Surrogate-model predictions

We ran ML-HSE06 hybrid DFT on Ag on W's site next to N on Se's site in 2H-WSe2 in P63/mmc and found that its binding energy of the complex ($\mathrm{Ag_{W}}^{-}$ + $\mathrm{N_{Se}}^{-}$ -> ($\mathrm{Ag_{W}}$–$\mathrm{N_{Se}}$)$^{2-}$, isolated defects minus complex) is -0.07 eV.

When the magnesium-silicon pair ($\mathrm{Mg_{Cu}}$–$\mathrm{Si_{Cu}}$) in cuprite (copper(I) oxide) is calculated with ML-estimated HSE06 hybrid DFT, the binding energy of the complex ($\mathrm{Mg_{Cu}}^{+}$ + $\mathrm{Si_{Cu}}^{+}$ -> ($\mathrm{Mg_{Cu}}$–$\mathrm{Si_{Cu}}$)$^{2+}$, isolated defects minus complex) is -0.23 eV.

We ran ML-predicted HSE06 hybrid DFT on the strontium-beryllium pair ($\mathrm{Sr_{Zr}}$–$\mathrm{Be_{i}}$) in baddeleyite (zirconium dioxide) and found that its binding energy of the complex ($\mathrm{Sr_{Zr}}^{2-}$ + $\mathrm{Be_{i}}^{0}$ -> ($\mathrm{Sr_{Zr}}$–$\mathrm{Be_{i}}$)$^{2-}$, isolated defects minus complex) is 0.36 eV.

When the arsenic-carbon pair ($\mathrm{As_{Hf}}$–$\mathrm{C_{O}}$) in HfO$_2$ (hafnia) in Pca2$_1$ is calculated with surrogate HSE06 hybrid DFT, the binding energy of the complex (neutral pair from neutral constituents, isolated defects minus complex) is 2.91 eV.

We ran ML-HSE06 hybrid DFT on the chlorine-sodium pair ($\mathrm{Cl_{i}}$–$\mathrm{Na_{i}}$) in diamond (carbon) and found that its binding energy of the complex ($\mathrm{Cl_{i}}^{+}$ + $\mathrm{Na_{i}}^{+}$ -> ($\mathrm{Cl_{i}}$–$\mathrm{Na_{i}}$)$^{2+}$, isolated defects minus complex) is -0.35 eV.

We ran surrogate HSE06 hybrid DFT on the aluminum-chromium pair ($\mathrm{Al_{La}}$–$\mathrm{Cr_{i}}$) in rhombohedral perovskite LAO and found that its binding energy of the complex (E$_F$ at midgap, isolated defects minus complex) is 1.34 eV.

When the silicon-manganese pair ($\mathrm{Si_{Ge}}$–$\mathrm{Mn_{i}}$) in Ge (germanium) is calculated with estimated HSE06 hybrid DFT, the binding energy of the complex (neutral pair from neutral constituents, isolated defects minus complex) is 0.13 eV.

We ran surrogate HSE06 hybrid DFT on the aluminum-arsenic pair ($\mathrm{Al_{Ga}}$–$\mathrm{As_{O}}$) in monoclinic gallium(III) oxide and found that its binding energy of the complex (E$_F$ at midgap, isolated defects minus complex) is -0.07 eV.

We ran surrogate HSE06 hybrid DFT on the indium-hydrogen pair ($\mathrm{In_{Si}}$–$\mathrm{H_{i}}$) in β-silicon nitride and found that its binding energy of the complex (neutral pair from neutral constituents, isolated defects minus complex) is 4.52 eV.

When the beryllium-palladium pair ($\mathrm{Be_{Si}}$–$\mathrm{Pd_{C}}$) in 3C-silicon carbide is calculated with ML-HSE06 hybrid DFT, the binding energy of the complex ($\mathrm{Be_{Si}}^{-}$ + $\mathrm{Pd_{C}}^{0}$ -> ($\mathrm{Be_{Si}}$–$\mathrm{Pd_{C}}$)$^{-}$, isolated defects minus complex) is 2.84 eV.

We ran ML-HSE06 hybrid DFT on the lithium-lithium pair ($\mathrm{Li_{i}}$–$\mathrm{Li_{i}}$) in GaN (gallium(III) nitride) and found that its binding energy of the complex (neutral pair from neutral constituents, isolated defects minus complex) is -0.29 eV.

We ran surrogate HSE06 hybrid DFT on B on Mg's site next to Zn on Mg's site in MgO in Fm-3m and found that its binding energy of the complex ($\mathrm{B_{Mg}}^{-}$ + $\mathrm{Zn_{Mg}}^{0}$ -> ($\mathrm{B_{Mg}}$–$\mathrm{Zn_{Mg}}$)$^{-}$, isolated defects minus complex) is 1.1 eV.

When Zn on Ti's site next to interstitial K in anatase TiO2 in I41/amd is calculated with ML-estimated HSE06 hybrid DFT, the binding energy of the complex ($\mathrm{Zn_{Ti}}^{+}$ + $\mathrm{K_{i}}^{+}$ -> ($\mathrm{Zn_{Ti}}$–$\mathrm{K_{i}}$)$^{2+}$, isolated defects minus complex) is 0.31 eV.

When Ru on Si's site next to Sn on Ge's site in zinc-blende SiGe in F-43m (an ordered alloy) is calculated with estimated HSE06 hybrid DFT, the binding energy of the complex ($\mathrm{Ru_{Si}}^{-}$ + $\mathrm{Sn_{Ge}}^{0}$ -> ($\mathrm{Ru_{Si}}$–$\mathrm{Sn_{Ge}}$)$^{-}$, isolated defects minus complex) is 0.16 eV.

We ran estimated HSE06 hybrid DFT on the carbon-sodium pair ($\mathrm{C_{Ge}}$–$\mathrm{Na_{i}}$) in α-quartz germania and found that its binding energy of the complex (E$_F$ at midgap, isolated defects minus complex) is 0.46 eV.

When interstitial F next to interstitial O in BN in F-43m is calculated with surrogate HSE06 hybrid DFT, the binding energy of the complex (neutral pair from neutral constituents, isolated defects minus complex) is 1.43 eV.

When Be on Si's site next to Bi on Si's site in diamond cubic Si in Fd-3m is calculated with ML-estimated HSE06 hybrid DFT, the binding energy of the complex ($\mathrm{Be_{Si}}^{2-}$ + $\mathrm{Bi_{Si}}^{+}$ -> ($\mathrm{Be_{Si}}$–$\mathrm{Bi_{Si}}$)$^{-}$, isolated defects minus complex) is 1.23 eV.

We ran ML-HSE06 hybrid DFT on interstitial H next to interstitial O in zinc-blende InP in F-43m and found that its binding energy of the complex (E$_F$ at midgap, isolated defects minus complex) is 0.43 eV.

When the cadmium-scandium pair ($\mathrm{Cd_{Zn}}$–$\mathrm{Sc_{Zn}}$) in ZnO (zinc(II) oxide) is calculated with ML-predicted HSE06 hybrid DFT, the binding energy of the complex ($\mathrm{Cd_{Zn}}^{0}$ + $\mathrm{Sc_{Zn}}^{+}$ -> ($\mathrm{Cd_{Zn}}$–$\mathrm{Sc_{Zn}}$)$^{+}$, isolated defects minus complex) is 0.09 eV.

We ran surrogate HSE06 hybrid DFT on Be on Cd's site next to I on Te's site in zinc-blende CdTe in F-43m and found that its binding energy of the complex ($\mathrm{Be_{Cd}}^{0}$ + $\mathrm{I_{Te}}^{+}$ -> ($\mathrm{Be_{Cd}}$–$\mathrm{I_{Te}}$)$^{+}$, isolated defects minus complex) is 0.01 eV.

We ran ML-estimated HSE06 hybrid DFT on the vacancy-potassium pair ($\mathrm{Va_{O}}$–$\mathrm{K_{i}}$) in HfSiO$_4$ (hafnium orthosilicate) in I4$_1$/amd and found that its binding energy of the complex ($\mathrm{Va_{O}}^{0}$ + $\mathrm{K_{i}}^{-}$ -> ($\mathrm{Va_{O}}$–$\mathrm{K_{i}}$)$^{-}$, isolated defects minus complex) is 2.3 eV.

We ran surrogate HSE06 hybrid DFT on Ga on Sn's site next to Zr on Sn's site in alpha-SnO in P4/nmm and found that its binding energy of the complex ($\mathrm{Ga_{Sn}}^{0}$ + $\mathrm{Zr_{Sn}}^{0}$ -> ($\mathrm{Ga_{Sn}}$–$\mathrm{Zr_{Sn}}$)$^{0}$, isolated defects minus complex) is 0.04 eV.

When the calcium-nitrogen pair ($\mathrm{Ca_{In}}$–$\mathrm{N_{O}}$) in cubic indium(III) oxide is calculated with ML-HSE06 hybrid DFT, the binding energy of the complex (neutral pair from neutral constituents, isolated defects minus complex) is 1.44 eV.

We ran ML-predicted HSE06 hybrid DFT on As on Si's site next to Nb on Si's site in α-quartz SiO2 in P3221 and found that its binding energy of the complex ($\mathrm{As_{Si}}^{-}$ + $\mathrm{Nb_{Si}}^{0}$ -> ($\mathrm{As_{Si}}$–$\mathrm{Nb_{Si}}$)$^{-}$, isolated defects minus complex) is 1.12 eV.

We ran ML-estimated HSE06 hybrid DFT on the potassium-lithium pair ($\mathrm{K_{Al}}$–$\mathrm{Li_{i}}$) in θ-aluminum oxide in C2/m and found that its binding energy of the complex ($\mathrm{K_{Al}}^{2-}$ + $\mathrm{Li_{i}}^{+}$ -> ($\mathrm{K_{Al}}$–$\mathrm{Li_{i}}$)$^{-}$, isolated defects minus complex) is 1.54 eV.

We ran ML-HSE06 hybrid DFT on the hydrogen-oxygen pair ($\mathrm{H_{i}}$–$\mathrm{O_{i}}$) in GaSb (gallium antimonide) and found that its binding energy of the complex ($\mathrm{H_{i}}^{+}$ + $\mathrm{O_{i}}^{0}$ -> ($\mathrm{H_{i}}$–$\mathrm{O_{i}}$)$^{+}$, isolated defects minus complex) is 0.38 eV.

When the tin-nitrogen pair ($\mathrm{Sn_{Ga}}$–$\mathrm{N_{i}}$) in GaAs (gallium(III) arsenide) is calculated with ML-predicted HSE06 hybrid DFT, the binding energy of the complex ($\mathrm{Sn_{Ga}}^{+}$ + $\mathrm{N_{i}}^{0}$ -> ($\mathrm{Sn_{Ga}}$–$\mathrm{N_{i}}$)$^{+}$, isolated defects minus complex) is 0.1 eV.

We ran ML-predicted HSE06 hybrid DFT on the germanium-rhenium pair ($\mathrm{Ge_{Mo}}$–$\mathrm{Re_{Mo}}$) in 2H-molybdenum disulphide and found that its binding energy of the complex ($\mathrm{Ge_{Mo}}^{2-}$ + $\mathrm{Re_{Mo}}^{+}$ -> ($\mathrm{Ge_{Mo}}$–$\mathrm{Re_{Mo}}$)$^{-}$, isolated defects minus complex) is 0.81 eV.

We ran ML-HSE06 hybrid DFT on the nitrogen-antimony pair ($\mathrm{N_{F}}$–$\mathrm{Sb_{Ca}}$) in fluorite calcium fluoride and found that its binding energy of the complex (E$_F$ at midgap, isolated defects minus complex) is 2.1 eV.

We ran ML-estimated HSE06 hybrid DFT on Ga on Y's site next to I on O's site in cubic Y2O3 in Ia-3 and found that its binding energy of the complex ($\mathrm{Ga_{Y}}^{0}$ + $\mathrm{I_{O}}^{+}$ -> ($\mathrm{Ga_{Y}}$–$\mathrm{I_{O}}$)$^{+}$, isolated defects minus complex) is 1.38 eV.

When the beryllium-sodium pair ($\mathrm{Be_{Al}}$–$\mathrm{Na_{i}}$) in AlN (aluminum nitride) is calculated with ML-estimated HSE06 hybrid DFT, the binding energy of the complex (E$_F$ at the VBM, isolated defects minus complex) is 0.49 eV.

We ran surrogate HSE06 hybrid DFT on the tantalum-vacancy pair ($\mathrm{Ta_{Zn}}$–$\mathrm{Va_{Zn}}$) in ZnSe (zinc(II) selenide) and found that its binding energy of the complex (neutral pair from neutral constituents, isolated defects minus complex) is 2.2 eV.